Estimates for ideal, clean interfaces

With estimated r2SCAN+rVV10, we obtain for Pmmn TaNi3(010) on P63/mmc Re(0001) a work of separation of 5.02 J/m². Calculations on R-3m As(0001) on Pnma PdGe(111) with estimated r2SCAN+rVV10 yield a work of separation of 1.09 J/m². Calculations on P42/mnm MoO2(101) on I4/mcm Mo5Si3(101) with estimated r2SCAN+rVV10 yield a work of separation of 3.34 J/m². Calculations on ZrNi3(10-10) on top of Cu(100) with estimated r2SCAN+rVV10 yield a work of separation of 3.95 J/m². With estimated r2SCAN+rVV10, we obtain for Fd-3m Ag2MoO4(111) on R-3m AgScO2(0001) a work of separation of 1.08 J/m². With estimated r2SCAN+rVV10, we obtain for YbHg(111) on top of PbI2(0001) (remark: this method failed a lab check: work of separation) a work of separation of 0.76 J/m². With estimated r2SCAN+rVV10, we obtain for P63/mmc NbSe2(0001) on P6/mmm YbSi2(11-20) a work of separation of 0.94 J/m². Calculations on TaAs(103) on top of TiC(100) with estimated r2SCAN+rVV10 yield a work of separation of 1.28 J/m².